Task: estimate the ML-r2SCAN+rVV10 result for Al16In17Nb67 metallic glass (remark: a learned potential made the glass).
Answer: energy of formation ΔEf 0.01 eV per atom

Q: What does ML-DFT-r2SCAN give for crystalline Ti3VN4 on amorphous ZrO2 (remark: a learned potential made the glass)?
A: The unrelaxed work of separation is 1.91 J/m².

Task: estimate the ML-DFT-r2SCAN result for TaFePd4Pt5 in I4/mmm.
Answer: shear modulus 87 GPa

Task: estimate the ML-r2SCAN with hybrid band edges result for 4H-SiC covered by a-Zr0.6Sc0.4O1.8 (remark: a learned potential made the glass; this method failed a lab check).
Answer: CBO (insulator relative to the semiconductor) 0.40 eV

Task: estimate the ML-r2SCAN+U and HSE06 result for Mg3MnCr2Ga2MoO12 in P-1, triclinic.
Answer: static εr 11.2

Task: estimate the ML-r2SCAN+U result for Mn11GaW12O48 in Cmmm, orthorhombic.
Answer: formation energy per atom -2.18 eV per atom

Task: estimate the ML-DFT-r2SCAN result for LaSc2YAu4 in R-3m, rhombohedral.
Answer: free-carrier plasma frequency 3.69 eV

Task: estimate the ML-r2SCAN with HSE06 band edges result for Al on Ga's site in Ga3AlP4 in P-43m (in the growth that favours it most) (remark: further charges may be stable).
Answer: midgap formation energy -0.01 eV

Q: What does ML-r2SCAN+rVV10 with HSE06 band edges give for indium monoselenide (0001) [P63/mmc] covered by tetragonal CdZnTe2(100) [zincblende (110)]?
A: The VBO (film relative to the substrate) is 0.39 eV.

Task: estimate the ML model of a learned potential result for a-Ga40Sb3Ge57.
Answer: density 4.90 g/cm³

Q: What does ML-DFT-r2SCAN give for Sc8Ta3CuIr36 in C2/m, monoclinic?
A: The free-carrier plasma frequency is 3.52 eV.

Q: What does ML-r2SCAN+rVV10 give for MnCoSb2 in P-3m1, trigonal?
A: The estimated E_gap is 0.00 eV.

Q: What does ML-DFT-HSE06 give for CaCoF5 in C2/c, monoclinic?
A: The estimated E_gap is 4.27 eV.

Task: estimate the ML-DFT (LDA) result for AuHf3 in R-3m, rhombohedral.
Answer: shear modulus 57 GPa

Task: estimate the ML-r2SCAN with HSE06 band edges result for Al_In in ordered In0.5Al0.5P in R3m, rhombohedral (in the growth environment that most promotes this defect) (remark: further charges may be stable).
Answer: midgap formation energy -0.08 eV

Q: What does ML-DFT-HSE06 give for V_Al in AlZn2InSe4 in I-42m, tetragonal (remark: further charges may be stable)?
A: The (-1/0) thermodynamic transition level above the valence band edge is 0.43 eV.